Every entry in this file is a machine-learned estimate of what the listed functional would return, not a calculated or measured result. Some random noise has been added.

Estimated complex binding energy (neutral pair from neutral constituents, positive means attraction) for a lithium interstitial adjacent to lithium incorporated on the zinc sublattice in zinc-blende ZnS (No. 216) (ML-predicted DFT-HSE06): 3.2 eV.
The predicted pair binding energy (positive = bound) for neutral pair from neutral constituents for a nearest-neighbor Cu_C–Pdᵢ pair in C (Fd3̄m), using ML-predicted DFT-HSE06, is 5.5 eV.
System: C on O's site next to Zn on Zr's site in monoclinic ZrO2 (P21/c); functional: ML-predicted DFT-HSE06; binding energy (energy released on pairing) for neutral defects: 2.8 eV.
Next is Cr_B-Pt_i in c-BN, where ML-predicted DFT-HSE06 puts the binding energy (positive if they attract) (between neutral defects) at about 2.1 eV.
Q: What is the ML-predicted DFT-HSE06 pairwise binding energy for Be at a site normally held by Te in the first coordination shell of a vacant Mo site in single-layer MoTe<sub>2</sub> (remark: all defects neutral)? A: about 2.1 eV.
We consider the chlorine–nickel complex (Cl<sub>F</sub>–Ni<sub>i</sub>) in fluorite CaF<sub>2</sub>, for which the ML-predicted DFT-HSE06 E<sub>b</sub> for neutral defects (positive means attraction) is 0.5 eV.
ML-predicted DFT-HSE06 | an iron-for-tungsten substitution complexed with an arsenic-for-tungsten substitution in 2H-tungsten disulphide | binding energy of the complex (neutral pair from neutral constituents, positive if bound) | 0.51 eV
The ML-predicted DFT-HSE06 value of the binding energy (positive if they attract) (between neutral defects) for the Sb_{O}–Si_{Y} pair in cubic Y2O3 is 5.0 eV.
For a system consisting of a complex of a boron substitutional on indium and interstitial tungsten (B_{In}–Wᵢ) in bixbyite indium oxide, the ML-predicted DFT-HSE06 binding energy E_b (positive means attraction) for neutral pair from neutral constituents is about 3.1 eV.
Estimated binding energy of the complex for neutral defects (positive = bound) for H on F's site next to interstitial Hf in CaF2 (Fm-3m) (ML-predicted DFT-HSE06): 2.8 eV.
As for Te occupying one Se site and a single W adatom side by side in single-layer MoSe<sub>2</sub>, the binding energy (separated minus paired, all defects neutral) with ML-predicted DFT-HSE06 comes out at 0.2 eV.
The ML-predicted DFT-HSE06 data give the complex binding energy for neutral defects (isolated defects minus complex) for the Zr_In-C_O complex in cubic indium sesquioxide as 0.7 eV.
Here the association energy for neutral defects (energy released on pairing) for Se_C–Cr_i in 3C-silicon carbide is given by ML-predicted DFT-HSE06 as about 0.58 eV.
Note that the ML-predicted DFT-HSE06 binding energy (positive if they attract) (between neutral defects) for a B_Hf-Al_Hf pair in HfO2 (hafnia) (Pca21) is about 1.11 eV.
With ML-predicted DFT-HSE06, the E_b for neutral pair from neutral constituents (positive means attraction) for a nearest-neighbor W_i–V_O pair in wurtzite BeO is 3.3 eV.
For the As–Pd complex (As_O–Pd_i) in theta-Al2O3, we find the ML-predicted DFT-HSE06 E_bind (neutral defects, isolated defects minus complex) to be 4.3 eV.
Density functional theory with ML-predicted DFT-HSE06 puts the pair binding energy (positive = bound) for neutral defects for interstitial H next to interstitial Ru in Cu2O (Pn-3m) at 2.07 eV.
The binding energy (positive if they attract) (between neutral defects) obtained with ML-predicted DFT-HSE06 for the Sb_{As}–La_{Al} center in AlAs is 0.2 eV.
